Estimates, from a fitted model

# ML-estimated band gap [eV]; ML-estimated optical dielectric constant; ML-estimated melting point T_m [K]; ML-estimated compression modulus [gigapascals]
Na2Ag3IO6 = 2.13 4.09 910 60
Cr0.3Ga3.7Cu2Te7 = 0.93 9.9 1000 38.9
NdYO3 = 5.39 4.12 2500 149
ErCu0.048Ni0.912Sb = 0.18 16.0 1700 97
Ge4O4Ru = 1.91 7.6 1200 69
LiGeBr3 = 3.35 4.11 470 14.5
NaP2N3O13 = 3.73 2.42 500 20.2
YS3 = 2.28 5.8 1400 54
NaIn2SiAgS6 = 2.76 5.00 1100 34.7
NaFe(CrO4)2 = 1.54 4.58 1000 42.1
TiSr2Cl2O3 = 3.39 3.60 1500 60
Ge5Sn2As6 = 0.65 18.2 760 44.9
Ga4S3 = 1.87 8.5 1000 42.4
Ba2CCl2O3 = 5.92 2.87 1200 40.2
La1.9Eu0.1O2S = 4.13 4.69 2300 100
Mn0.4Zn1.6TeSe = 2.24 6.9 1300 53
Zn0.54Co0.46Ir2O4 (space group P42/mbc) = 1.93 6.3 1800 225
Ca0.24Mg2.76N2 = 3.18 4.65 1800 117
Sn2SbS1.86Se0.14I3 = 1.60 8.6 670 19.9
TmN0.95C0.05 = 1.72 8.8 3000 191
Sn0.8In0.2Bi2S4 = 1.01 12.1 1000 40.3
RbYCdAg6Te6 = 1.03 8.6 1200 37.8
Ti0.5Si0.5O2 = 4.21 3.96 1700 173
Zr2ScAgSe6 = 0.92 9.7 1600 59